Machine-learning estimates, not calculations

1. wurtzite GaN (P63mc), Hf-vacancy pair (Hf_{Ga}–V_{N}): ML-predicted hybrid DFT (HSE06) binding energy (positive if they attract) (Hf_Ga(+1) + v_N(+1) → Hf_Ga–v_N(+2)) -0.57 eV
2. HfZrO4 (Pc), Ag on Zr's site next to a vacancy of O, an ordered alloy: surrogate hybrid DFT (HSE06) (remark: shallow levels aren't counted) transition level below conduction band (+1/0) 4.32 eV
3. Ga1 In1 O4 Zn1 (P2/m), Be-Si pair (Be_{In}–Si_{Ga}), ordered mixed crystal: ML-hybrid DFT (HSE06) (remark: shallow levels aren't counted) transition level below conduction band (+1/0) 2.45 eV
4. 4H-SiC, Nb-F pair (Nb_{C}–F_{i}): ML-predicted hybrid DFT (HSE06) (remark: shallow levels aren't counted) transition level below conduction band (+2/+1) 2.48 eV
5. HfSiO4 (I41/amd), Ta on Si's site next to Ti on Hf's site: surrogate hybrid DFT (HSE06) binding energy (positive if they attract) (Fermi level at mid-gap) 0.61 eV
6. monoclinic ZrO2 (P21/c), W on Zr's site next to interstitial H: ML-estimated hybrid DFT (HSE06) binding energy (positive if they attract) (W_Zr(+2) + H_i(+1) → W_Zr–H_i(+3)) -0.12 eV
7. O2 Si1 (P3221), interstitial S diffusion, α-quartz, doubly positive: estimated hybrid DFT (HSE06) migration barrier 0.94 eV
8. corundum (Al2O3), Cu-O pair (Cu_{i}–O_{i}): ML-hybrid DFT (HSE06) binding energy (positive if they attract) (Fermi level at the conduction band's bottom) 0.17 eV
9. rutile SnO2 (P42/mnm), B on Sn's site next to P on O's site: ML-hybrid DFT (HSE06) binding energy (positive if they attract) (Fermi level at the conduction band's bottom) 1 eV
10. hexagonal BN, Cl-C pair (Cl_{N}–C_{i}): ML-estimated hybrid DFT (HSE06) binding energy (positive if they attract) (Cl_N(0) + C_i(0) → Cl_N–C_i(0)) 4.28 eV
11. diamond cubic Si, vacancy-K pair (V_{Si}–K_{i}): estimated hybrid DFT (HSE06) binding energy (positive if they attract) (v_Si(-2) + K_i(+1) + e⁻ → v_Si–K_i(-2)) 1.59 eV
12. wurtzite AlN (P63mc), Ca-C pair (Ca_{Al}–C_{i}): ML-estimated hybrid DFT (HSE06) (remark: shallow levels aren't counted) transition level above valence band (-1/-2) 4.19 eV
13. monoclinic HfO2, Ba-N pair (Ba_{Hf}–N_{i}): estimated hybrid DFT (HSE06) binding energy (positive if they attract) (Ba_Hf(-2) + N_i(-3) → Ba_Hf–N_i(-5)) -0.73 eV
14. diamond-cubic Ge (Fd-3m), Au on Ge's site next to interstitial Be: ML-predicted hybrid DFT (HSE06) (remark: shallow levels aren't counted) transition level above valence band (+1/0) 0.12 eV
15. beta-Ga2O3 (C2/m), Cl on O's site next to interstitial Co: ML-estimated hybrid DFT (HSE06) binding energy (positive if they attract) (between neutral defects) -0.52 eV
16. Cd1 Te1 (F-43m), interstitial W diffusion, zinc-blende, singly positive: surrogate DFT (r2SCAN) migration barrier 0.85 eV
17. ceria (CeO2) (Fm-3m), vacancy of Ce next to interstitial H: ML-predicted hybrid DFT (HSE06) (remark: shallow levels aren't counted) transition level below conduction band (0/-1) 2.25 eV
18. As1 Ga1 (F-43m), diffusion of As-site I via As vacancies, zinc-blende, singly positive: ML-estimated DFT (r2SCAN) migration barrier 2.87 eV
19. cubic Y2O3 (Ia-3), Ag-Co pair (Ag_{Y}–Co_{i}): ML-estimated hybrid DFT (HSE06) binding energy (positive if they attract) (Ag_Y(-2) + Co_i(-1) → Ag_Y–Co_i(-3)) 0.28 eV
20. Be1 O1 (P63mc), diffusion of O-site N via O vacancies, wurtzite, net charge 0: estimated hybrid DFT (HSE06) migration barrier 3.9 eV
21. S1 Zn1 (F-43m), interstitial Al diffusion, zinc-blende, singly negative: ML-predicted DFT (r2SCAN) migration barrier 1.07 eV
22. Ge1 O2 (P3121), interstitial Lu diffusion, α-quartz, singly positive: ML-estimated hybrid DFT (HSE06) migration barrier 1.5 eV
23. tetragonal SnO, Ba-Be pair (Ba_{Sn}–Be_{i}): ML-estimated hybrid DFT (HSE06) binding energy (positive if they attract) (Ba_Sn(0) + Be_i(+2) → Ba_Sn–Be_i(+2)) 0.15 eV
24. A-La2O3, Al-K pair (Al_{La}–K_{La}): estimated hybrid DFT (HSE06) binding energy (positive if they attract) (Al_La(0) + K_La(-2) → Al_La–K_La(-2)) 0.35 eV
25. Ca1 F2 (Fm-3m), diffusion of Ca-site Mo via Ca vacancies, fluorite-type, doubly positive: estimated DFT (r2SCAN) migration barrier 2.99 eV
26. molybdenite (MoS2) (P63/mmc), F-Y pair (F_{S}–Y_{Mo}): ML-hybrid DFT (HSE06) binding energy (positive if they attract) (between neutral defects) 2.14 eV
27. beta-Si3N4, S-Te pair (S_{N}–Te_{N}): surrogate hybrid DFT (HSE06) binding energy (positive if they attract) (S_N(+1) + Te_N(+1) → S_N–Te_N(+2)) -0.34 eV
28. rutile (TiO2), vacancy-Li pair (V_{O}–Li_{i}): ML-predicted hybrid DFT (HSE06) binding energy (positive if they attract) (v_O(+2) + Li_i(+1) → v_O–Li_i(+3)) 0.08 eV
29. F3 Y1 (Pnma), interstitial Co diffusion, orthorhombic, doubly positive: ML-predicted DFT (r2SCAN) migration barrier 1.62 eV